Estimates, from a fitted model

# ML-estimated Debye temperature [K]; ML-estimated melting point T_m [K]; ML-estimated enthalpy of formation [eV/atom]; ML-estimated bulk modulus [GPa]
Al13La3Pt4 380 1677 -0.83 110
K5Al2Te6 148 976 -1.06 16
La3Ga4 [R-3] 253 1398 -0.67 62
TiPd2Pb 176 1475 -0.49 130
CaGe2(BO4)2 563 1479 -2.53 100
Nb0.71Mo0.29 319 2391 -0.08 200
AlNi4Pb3 207 1078 -0.15 90
CeNi2AsSn 274 1460 -0.77 100
Sb2Pd2Au 175 1010 -0.35 110
Y3Si 296 1798 -0.55 57
Sc6Os5 314 2106 -0.47 180
CdRh3N 317 1439 -0.05 210
LaNi2Ge0.26P1.74 410 1742 -1.00 120
H6SO6 321 346 -1.19 18
SmTbSi 270 1923 -0.71 63
Zr2Ni0.72Fe0.28 227 1310 -0.32 100
Lu15S15Br2 [Pm-3m] 257 2302 -2.12 90
CsCdBi 117 770 -0.37 17
Na7Au5Sr6 151 824 -0.39 21
YRu0.2Fe0.8Ge3 325 1262 -0.52 100
LuAg4Te 173 1302 -0.37 75
Na0.94Li0.06Br 219 940 -1.87 21
FePt2S5 272 1220 -0.43 64
TiNbPt 303 1977 -0.65 210